Crystal, Space group, Functional, Remark, Result
amorphous C₅₇N₄₃ (2.229 g/cc), -, ML-r²SCAN+rVV10, a learned potential made the glass, mean bond length ⟨d⟩ 1.451 Å
ZnCoO₅P, P-1, ML-r²SCAN+U, -, mass per unit volume 4.62 g/cm^3